Estimates from a network trained on simulations for possibly hypothetical materials:

We ran ML-r2SCAN+rVV10 on amorphous Sb11In4Ge3Se82 (remark: a learned potential made the glass) and found that its ΔE_form is -0.06 eV per atom.

When amorphous Ta76Ba13Si11 oxide is calculated with ML-r2SCAN+rVV10 (remark: a learned potential made the glass), the ΔE_form is -3.09 eV per atom.

We ran ML-r2SCAN+rVV10 on a-Ge₁₉Te₄₅Se₃₆ (at.%) (remark: a learned potential made the glass) and found that its ΔE_form is -0.04 eV per atom.

When amorphous Ge53Ga34Te13 is calculated with ML-r2SCAN+rVV10 (remark: a learned potential made the glass), the ΔE_form is 0.06 eV per atom.

When amorphous Ag54Zn25In21 oxide is calculated with ML-r2SCAN+rVV10 (remark: a learned potential made the glass), the ΔE_form is -1.09 eV per atom.

When amorphous W59P41 is calculated with ML-r2SCAN (remark: a learned potential made the glass), the ΔE_form is 0.00 eV per atom.

We ran ML-r2SCAN+rVV10 on a-Bi₂O₃–GeO₂–TiO₂ (34.2 mol% Bi₂O₃, 55 mol% GeO₂, 10.7 mol% TiO₂) (remark: a learned potential made the glass) and found that its ΔE_form is -1.68 eV per atom.

When amorphous Fe₅₈Co₂₃Al₁₉ alloy (at.%) is calculated with ML-r2SCAN (remark: a learned potential made the glass), the ΔE_form is -0.04 eV per atom.

When amorphous Si54Hf24Al22 oxide is calculated with ML-r2SCAN+rVV10 (remark: a learned potential made the glass), the ΔE_form is -3.16 eV per atom.

When amorphous Zr₆₃Y₃₇ alloy (at.%) is calculated with ML-r2SCAN (remark: a learned potential made the glass), the ΔE_form is 0.17 eV per atom.

When amorphous Pd58Zr42 oxide is calculated with ML-r2SCAN+rVV10 (remark: a learned potential made the glass), the ΔE_form is -2.20 eV per atom.

When amorphous B18Te39S43 is calculated with ML-r2SCAN+rVV10 (remark: a learned potential made the glass), the ΔE_form is -0.23 eV per atom.

When amorphous Te78Cu12Ti10 oxide is calculated with ML-r2SCAN+rVV10 (remark: a learned potential made the glass), the ΔE_form is -1.30 eV per atom.

When a-Al₄₈Zr₄₅N₇ (at.%) is calculated with ML-r2SCAN (remark: a learned potential made the glass), the ΔE_form is -0.48 eV per atom.

When amorphous Sr53C47 oxide is calculated with ML-r2SCAN+rVV10 (remark: a learned potential made the glass), the ΔE_form is -2.85 eV per atom.

When a-Sb₁₁Te₃₇Se₅₂ (at.%) is calculated with ML-r2SCAN+rVV10 (remark: a learned potential made the glass), the ΔE_form is 0.03 eV per atom.